Surrogate-model predictions

cubic ZrN(100)/tetragonal TaTe4(110) / ML-r2SCAN+rVV10 / work of separation 0.9 J/m²
Pm-3m SrZrO3(110) on Pnma Nd2S3(101) / ML-r2SCAN+rVV10 / work of separation 0.9 J/m²
hexagonal NbB2(10-11)/MAX-phase Ti2AlN(0001) / ML-r2SCAN+rVV10 / work of separation 4.7 J/m²
orthorhombic Nb2C(100)/cubic ZrRh3(100) / ML-r2SCAN+rVV10 / work of separation 4.4 J/m²
tetragonal Ti5Te4(100)/rhombohedral Zr3O(10-11) / ML-r2SCAN+rVV10 / work of separation 1.4 J/m²
zinc-blende BeTe(100)/rhombohedral NaYS2(10-14) / ML-r2SCAN+rVV10 / work of separation 0.9 J/m²
trigonal SiTe2(0001)/tetragonal BaSe3(100) / ML-r2SCAN+rVV10 (remark: this method failed a lab check: work of separation) / work of separation 0.2 J/m²
perovskite Ti3AlN(110)/hexagonal SrP(10-10) / ML-r2SCAN+rVV10 (remark: this method failed a lab check: work of separation) / work of separation 2.4 J/m²
fcc Cu(111)/cubic Mo3Si(111) / ML-r2SCAN+rVV10 / work of separation 3.4 J/m²
P63/mmc Mg(10-10) on Pmmn TaNi3(010) / ML-r2SCAN+rVV10 / work of separation 3.4 J/m²
hexagonal TaB2(0001)/cubic ZrO2(111) / ML-r2SCAN+rVV10 (remark: this method failed a lab check: work of separation) / work of separation 2 J/m²
NaCl-type NdTe(100)/MoSi2-type TaNi2(112) / ML-r2SCAN+rVV10 / work of separation 2.7 J/m²
413 MAX phase AlTi4N3(0001)/hexagonal Mo2GaC(0001) / ML-r2SCAN+rVV10 / work of separation 6.2 J/m²
tetragonal Sr3SiO5(100)/β-CdUO4(010) / ML-r2SCAN+rVV10 / work of separation 0.8 J/m²
F-43m AlAs(110) on Pnma NdScO3(100) / ML-r2SCAN+rVV10 / work of separation 1.9 J/m²
trigonal SrMg2As2(0001)/trigonal ZrSe2(0001) / ML-r2SCAN+rVV10 / work of separation 0.5 J/m²
orthorhombic IrGe(001)/hexagonal HfB2(10-11) / ML-r2SCAN+rVV10 / work of separation 3.3 J/m²
orthorhombic HfSi2(010)/orthorhombic V6Si5(010) / ML-r2SCAN+rVV10 / work of separation 3.8 J/m²
cubic BaSnO3(100)/cubic CaF2(110) / ML-r2SCAN+rVV10 / work of separation 1 J/m²
tetragonal Hf2Si(001)/tetragonal SrHBr(001) / ML-r2SCAN+rVV10 (remark: this method failed a lab check: work of separation) / work of separation 0.6 J/m²
tetragonal TiAl(001)/tetragonal Ta2B(211) / ML-r2SCAN+rVV10 / work of separation 4.9 J/m²
olivine-type Ca2GeO4(100)/tetragonal Bi2O2Se(112) / ML-r2SCAN+rVV10 / work of separation 1.3 J/m²
CsCl-type PrHg(110)/cubic MgAu(100) / ML-r2SCAN+rVV10 / work of separation 2.1 J/m²
TiSi2(001) (Cmcm)/hexagonal Ru(10-11) / ML-r2SCAN+rVV10 / work of separation 4.8 J/m²